Values estimated by a neural network for materials that may not exist (not first-principles results).

When BaCrRuP2 (space group I-4m2) is calculated with ML-r²SCAN, the shear modulus is 45.1 GPa.
We ran ML-r²SCAN on a ZrCr2/ZnSe(110) Schottky contact and found that its interface energy is 0.11 J/m².
We ran ML-r2SCAN+rVV10 on a-BaWGeSiOx (Ba:W:Ge:Si = 36:33:18:13) (remark: a learned potential made the glass) and found that its formation energy is -2.63 eV/atom.
When rhombohedral LaAlO3(0001) covered by trigonal Ag2BaS2(0001) is calculated with ML-r2SCAN+rVV10 (remark: this method failed a lab check), the work of separation is 0.76 J/m².
When Er2Ti2Zn3In3Ru2 (space group P-1, no. 2) is calculated with ML-r²SCAN, the shear modulus is 43.7 GPa.
We ran ML-r2SCAN+rVV10 with HSE06 band edges on cubic Cu3TaS4(100) with a 3C-Ag(100) overlayer (remark: this method failed a lab check) and found that its electron barrier is 0.95 eV.
When Ta–Hf–P metallic glass (77 at.% Ta, 12 at.% Hf and 11 at.% P) is calculated with ML-r²SCAN (remark: a learned potential made the glass; the modulus is about 15% above a fully relaxed glass's), the Young's modulus is 152 GPa.
We ran ML-r²SCAN on LaCu3As2 (space group C2/m) and found that its formation energy is -0.63 eV per atom.
When the (10-11) surface of CaAg6Ga4 (space group P-6m2, no. 187) is calculated with ML-RPBE, the adsorption energy of H by RPBE is 0.07 eV.
When LaAl4B3O12 (space group Pnma) is calculated with ML-r²SCAN, the static dielectric constant is 11.7.
We ran ML-HSE on EuTiSbO6 (space group P312) and found that its predicted band gap is 3.26 eV.
We ran ML-r²SCAN on SrInAlSnO6 (space group P42/mmc, no. 131) and found that its formation energy is -2.45 eV per atom.